Machine-learning estimates for known or invented materials (not simulated directly):

Compound	Space group	Method	Abbe number Vd
TlInAl2Cl8	#148	ML-r2SCAN shifted to the HSE06 gap+SOC	26.3
PbCoPaO5	#15	ML-r2SCAN+U shifted to the HSE06 gap	13.0
Sr3Tc2ZrO9	#3	ML-r2SCAN+U shifted to the HSE06 gap	11.0
C26H36Cd2N2Se6	#2	ML-r2SCAN+rVV10 shifted to the HSE06 gap	16.2
C11K7N	#4	ML-r2SCAN+rVV10 shifted to the HSE06 gap	12.4
SrAl2I8	#12	ML-r2SCAN+rVV10 shifted to the HSE06 gap	22.5
TbCuTe2	#156	ML-r2SCAN shifted to the HSE06 gap	7.2
PdWF6	#148	ML-r2SCAN shifted to the HSE06 gap	9.3
CsTlCu2Cl4	#23	ML-r2SCAN+rVV10 shifted to the HSE06 gap	24.8
Ge7H4CdN4O3	#14	ML-r2SCAN+rVV10 shifted to the HSE06 gap	17.8
Li2KYBr6	#97	ML-r2SCAN+rVV10 shifted to the HSE06 gap	32.0
NaTlF4	P3121	ML-r2SCAN shifted to the HSE06 gap	35.9